- TiNi2Ga on top of 6H-SiC(000-1): ML-r²SCAN with HSE06 band edges (remark: this method failed a lab check) hole barrier 1.83 eV
- Hf5Ge3 on top of Ge(110): ML-r²SCAN with HSE06 band edges (remark: this method failed a lab check) hole barrier 0.12 eV